Estimates, from a fitted model

# ML-estimated bandgap [electron-volts]; ML-estimated highest phonon frequency [cm⁻¹]
monoclinic Gd2Mn2.25Co0.75Sb4S12 [C2/m]: 1.1 347
Ag2Al2Se6Si: 2.7 472
GeLi2NiSe4: 1.1 372
FeN2O2Pb2: 1.2 906
Cu3SbTe3V: 0.63 268
orthorhombic As6Ca5Ge2 [Pbam]: 0.8 289
Cu1.0998Ag0.1222Ga5.187Se7.591: 1.8 276
Ba2.8Ca0.2Eu3Cu6O14: 1.7 604
orthorhombic Sm0.99La0.01InO3 [Pnma]: 4.2 620
monoclinic CdGe2O6Sr [C2/c]: 4.1 858
Y0.81Lu0.19CuO3: 1.3 661
Ba2CoNa2O2Se2: 1.8 508
BrHg3I3S: 2.4 308
BiCl6Cs2Rb: 3.3 264
CaCsP: 1.9 266
CsPbBr0.28Cl2.72: 2.9 176